Surrogate-model predictions for materials that may not exist

## cubic La (110) on top of orthorhombic CaZnF4 (010)
ML-r2SCAN+rVV10 results
interface dipole: 0.20 eV

## P21/m Y2S3(10-1) on C2/c LuNbO4(110)
ML-r2SCAN+rVV10 results
interface dipole: 1.61 eV

## TiO2 (101) (P4_2/mnm) on top of orthorhombic AlTaO4 (001), fit 3
ML-r2SCAN+rVV10 results
interface dipole: -0.50 eV

## hexagonal Sc5Ge3 (0001) on top of rhombohedral MgTiO3 (0001)
ML-r2SCAN+rVV10 results
interface dipole: 0.31 eV

## WC-type MoP (0001) on top of fluorite CaF2 (110)
ML-r2SCAN+rVV10 results
interface dipole: 2.26 eV

## tetragonal Ni3P (101) on top of tetragonal LuVO4 (100)
ML-r2SCAN+rVV10 results
interface dipole: 0.00 eV

## hexagonal AlN (0001)A on top of rock-salt NaI (100)
ML-r2SCAN+rVV10 results
interface dipole: 0.36 eV

## bcc Ta (100) on top of trigonal MgO2H2 (0001)
ML-r2SCAN+rVV10 results
interface dipole: 3.48 eV

## monoclinic As2Se3 (010) on top of cubic AlAs (110)
ML-r2SCAN+rVV10 results
interface dipole: -0.30 eV

## Fm-3m Na2S(111) on Pnma Sb2Se3(100)
ML-r2SCAN+rVV10 results
interface dipole: -0.72 eV

## Pm-3m TbHg(111) on P2/c InNbO4(110)
ML-r2SCAN+rVV10 results
interface dipole: -0.91 eV

## P-3m1 La2O3(01-11) on P63/mmc GaS(0001)
ML-r2SCAN+rVV10 results
interface dipole: -0.05 eV

## rutile RuO2 (100) on top of orthorhombic CaCl2 (110)
ML-r2SCAN+rVV10 results
interface dipole: -0.65 eV

## half-Heusler YNiSb (110) on top of monoclinic LaTaO4 (001)
ML-r2SCAN+rVV10 results
interface dipole: 0.80 eV

## tetragonal Hf3Te2 (001) on top of rhombohedral Al2O3 (01-12)
ML-r2SCAN+rVV10 results
interface dipole: -0.34 eV

## orthorhombic Ag3PSe4 (010) on top of trigonal La2O3 (0001)
ML-r2SCAN+rVV10 results
interface dipole: 0.64 eV

## cubic Lu2O3 (100) on top of X1-La2SiO5 (010)
ML-r2SCAN+rVV10 results
interface dipole: -0.03 eV

## cubic AlAs (111)A on top of orthorhombic Sb2S3 (101), fit 2
ML-r2SCAN+rVV10 results
interface dipole: -0.26 eV

## rhombohedral RbLaO2 (0001) on top of tetragonal Si3Ge (210) [diamond structure (310)]
ML-r2SCAN+rVV10 results
interface dipole: -3.51 eV

## rock-salt KF (100) on top of cubic FeSi (100)
ML-r2SCAN+rVV10 results
interface dipole: -2.79 eV

## rock-salt NaI (100) on top of cubic AlAs (110)
ML-r2SCAN+rVV10 results
interface dipole: -1.19 eV

## F-43m AlAs(110) on Fm-3m Rb2PtCl6(111)
ML-r2SCAN+rVV10 results
interface dipole: 0.04 eV

## rhombohedral MoS2 (0001) on top of tetragonal BaTe3 (001)
ML-r2SCAN+rVV10 results
interface dipole: 0.20 eV

## I41/amd Sn(110) on Fm-3m SrPo(100)
ML-r2SCAN+rVV10 results
interface dipole: 0.84 eV

## cubic ZnGa2O4 (100) on top of trigonal SrMg2N2 (0001)
ML-r2SCAN+rVV10 results
interface dipole: 2.05 eV

## tetragonal Zr3Ge (110) on top of α-CdP2 (100)
ML-r2SCAN+rVV10 results
interface dipole: -0.15 eV

## P6/mmm HfB2(10-11) on C2/c CaGa4O7(20-1)
ML-r2SCAN+rVV10 results
interface dipole: -0.07 eV

## rock-salt KI (100) on top of hexagonal ZnS (10-10) [4H polytype]
ML-r2SCAN+rVV10 results
interface dipole: -1.29 eV

## ε-ZnO2H2 (001) on top of cubic LaN (100), fit 2
ML-r2SCAN+rVV10 results
interface dipole: 1.79 eV

## fcc Au (110) on top of tetragonal SrMoO4 (001)
ML-r2SCAN+rVV10 results
interface dipole: 0.72 eV

## L21 Co2FeAl (110) on top of orthorhombic PbZrO3 (100)
ML-r2SCAN+rVV10 results
interface dipole: 0.71 eV

## monoclinic ZnSiO3 (110) on top of chalcopyrite CuBS2 (103)
ML-r2SCAN+rVV10 results
interface dipole: 0.20 eV